About these data: all values are estimated by a machine-learned model of the named method and are neither calculated nor measured. Some random noise has been added.

The short answer is that the estimated HSE06 binding energy (energy released when two neutral defects form a neutral pair) for an interstitial Au atom captured by a vacant Ge site in Ge (Fd-3m) is about 3.26 eV.
For Mg-ended cubic perovskite-type KMgF3(001) covered first with B impurities at 6.4e14 cm⁻² and then with Ni(001) (remark: not checked against measurements), the interfacial work of separation at the estimated r2SCAN level of theory is about 0.70 J/m².
For the Gd5Si3/Si(111) heterointerface hosting a single Ga atom replacing Si (remark: an idealized interface), we find the estimated r2SCAN bulk-to-interface transfer energy (dopant energy at the best interface site minus that in the semiconductor) to be -0.9 eV.
The estimated r2SCAN number for the relaxed work of adhesion of the Au(111)/TaSi2(11-21) (C40 structure) boundary decorated with 5.2 atoms of C per square nanometre (remark: not checked against measurements) is 1.7 J/m2.
The relaxed work of separation (impurity left on the energetically preferred surface) that estimated r2SCAN+rVV10 assigns to the K(110)/TaN-ended tungsten carbide-type TaN(10-11) interface after the addition of Mn at 13.7 atoms per nm² (remark: this method has passed no lab check, and failed one on pairs that react) is 1.3 J/m2.
Next is the Rh(111)/MgF2(101) (rutile structure) junction incorporating 3.9e14 atoms/cm² of Al (remark: not checked against measurements), where estimated r2SCAN puts the work of separation at 0.70 J/m2.
In the case of one vanadium atom in an interstitial position as a nearest neighbour of the Cl interstitial in Si (Fd-3m), the neutral complex binding energy from estimated HSE06 is 0.37 eV.
The estimated r2SCAN number for the segregation energy (minimum dopant energy over interface sites minus its energy within the semiconductor) of interstitial Pt located at the Si(110)/ZrGa boundary (remark: an idealized interface) is about -2.78 eV.
The predicted segregation energy (best interface site versus semiconductor bulk, negative values favour pile-up) for one Pt atom in an interstitial position where Sr meets SiGe(001) (remark: an idealized interface), using estimated r2SCAN, is -3.2 eV.
For the Y (hcp)/Si(001) heterointerface hosting one Al atom in an interstitial position (remark: an idealized interface), we find the estimated r2SCAN best-site segregation energy to be about -1.9 eV.
The short answer is that the estimated HSE06 pair binding energy (neutral charge states, negative if unbound) for the Mo-on-Ge substitution and substitutional Mn side by side in Ge (Fd-3m) is 2.07 eV.
Evaluating the interstitial trapping energy (energy before capture minus energy after, neutral charge states throughout) for the B interstitial added to the vacancy-centred PV cluster in silicon with estimated HSE06 gives 6.7 eV.
